BiAl3O6 [C2/m] (at a temperature of 300 K) was studied in ML-r²SCAN, where its κ_ph with boundary scattering for 100 nm grains equals 6.1 W/(m K).
Ga5P3Te3 [Pmm2] (at a temperature of 300 K) was studied in ML-r²SCAN, where its κ_ph with boundary scattering for 100 nm grains equals 4.6 W/(m K).
Na6CuB4O10 [P-1] (at 300 K) was studied in ML-r²SCAN, where its κ_ph with boundary scattering for 100 nm grains equals 1.57 W/(m K).
Within ML-r²SCAN, CsNbO3(SeO3) [P2_1/c] (at a temperature of 300 K) is found to have a κ_ph with boundary scattering for 100 nm grains of 0.75 W/(m K).
Within ML-r2SCAN+U, InGa2(PO4)3 [C2] (at a temperature of 300 K) is found to have a κ_ph with boundary scattering for 100 nm grains of 1.38 W/(m K).
Within ML-r²SCAN, Mg3WN4 [Pmn21] (at 300 K) is found to have a κ_ph with boundary scattering for 100 nm grains of 15.2 W/(m K).
Within ML-r2SCAN+rVV10, HfFeCl6 [C2] (at a temperature of 300 K) is found to have a κ_ph with boundary scattering for 100 nm grains of 1.19 W/(m K).
AmAs7O19 [P-6c2] (at 300 K) was studied in ML-r²SCAN, where its κ_ph with boundary scattering for 100 nm grains equals 2.27 W/(m K).
Na5Co2Se4Br [I4mm] (at a temperature of 300 K) was studied in ML-r²SCAN, where its κ_ph with boundary scattering for 100 nm grains equals 0.92 W/(m K).
Within ML-r²SCAN, Ba3Se2O9 [R-3c] (at a temperature of 300 K) is found to have a κ_ph with boundary scattering for 100 nm grains of 1.07 W/(m K).
Within ML-r²SCAN, BaBiO(BO3) [C2/m] (at 300 K) is found to have a κ_ph with boundary scattering for 100 nm grains of 1.49 W/(m K).
Within ML-r2SCAN+U, Ba2Mn2CrBiO9 [P21/c] (at 300 K) is found to have a κ_ph with boundary scattering for 100 nm grains of 1.56 W/(m K).
tetragonal holmium pyrogermanate (at a temperature of 300 K) was studied in ML-r²SCAN, where its κ_ph with boundary scattering for 100 nm grains equals 2.70 W/(m K).
Within ML-r²SCAN, La4TiSi2O9F6 [Cmcm] (at a temperature of 300 K) is found to have a κ_ph with boundary scattering for 100 nm grains of 1.56 W/(m K).
Within ML-r2SCAN+rVV10, Cs2Ac6P2Te7 [C2/m] (at a temperature of 300 K) is found to have a κ_ph with boundary scattering for 100 nm grains of 0.93 W/(m K).
Rb3InS4O12F4 [R3] (at a temperature of 300 K) was studied in ML-r²SCAN, where its κ_ph with boundary scattering for 100 nm grains equals 0.46 W/(m K).
CoSO4 (cobalt(II) sulfate) [Pmn2_1] (at a temperature of 300 K) was studied in ML-r²SCAN, where its κ_ph with boundary scattering for 100 nm grains equals 3.01 W/(m K).
Within ML-r2SCAN+U+rVV10, BaS2O6F2 [P-3] (at a temperature of 300 K) is found to have a κ_ph with boundary scattering for 100 nm grains of 0.83 W/(m K).
K4CdP2 [R-3m] (at a temperature of 300 K) was studied in ML-r2SCAN+rVV10, where its κ_ph with boundary scattering for 100 nm grains equals 1.19 W/(m K).
Within ML-r²SCAN, ordered BaMg2As0.25P1.75 [P-4m2] (at a temperature of 300 K) is found to have a κ_ph with boundary scattering for 100 nm grains of 2.27 W/(m K).
Rb5Nb2Ag6Br17 [P-3m1] (at a temperature of 300 K) was studied in ML-r2SCAN+rVV10, where its κ_ph with boundary scattering for 100 nm grains equals 0.330 W/(m K).
Na2AuPO4 [P21/m] (at 300 K) was studied in ML-r²SCAN, where its κ_ph with boundary scattering for 100 nm grains equals 1.56 W/(m K).
simonite (TlHgAs3S6) (at a temperature of 300 K) was studied in ML-r²SCAN, where its κ_ph with boundary scattering for 100 nm grains equals 0.396 W/(m K).
Within ML-r2SCAN+U, MgMnP2O7 [P-1] (at 300 K) is found to have a κ_ph with boundary scattering for 100 nm grains of 2.96 W/(m K).
Within ML-r²SCAN, RbY2CuS4 [Cmcm] (at 300 K) is found to have a κ_ph with boundary scattering for 100 nm grains of 2.24 W/(m K).
Ba2SrO2(O2) [P4/nmm] (at 300 K) was studied in ML-r2SCAN+U, where its κ_ph with boundary scattering for 100 nm grains equals 1.44 W/(m K).
Within ML-r²SCAN, SrZnF4 [P2_1/c] (at a temperature of 300 K) is found to have a κ_ph with boundary scattering for 100 nm grains of 1.33 W/(m K).
Within ML-r²SCAN, NaHfO(PO4) [P21/c] (at 300 K) is found to have a κ_ph with boundary scattering for 100 nm grains of 1.81 W/(m K).
Within ML-r2SCAN+U, FeGa2(AsO4)3 [C2] (at 300 K) is found to have a κ_ph with boundary scattering for 100 nm grains of 1.82 W/(m K).
Within ML-r2SCAN+rVV10, C6H10NO5P [P-1] (at 300 K) is found to have a κ_ph with boundary scattering for 100 nm grains of 1.48 W/(m K).
NbGa2PO6 [P2_1] (at a temperature of 300 K) was studied in ML-r²SCAN, where its κ_ph with boundary scattering for 100 nm grains equals 1.58 W/(m K).
Nb4Ge6N12S [I-43m] (at a temperature of 300 K) was studied in ML-r²SCAN, where its κ_ph with boundary scattering for 100 nm grains equals 10.4 W/(m K).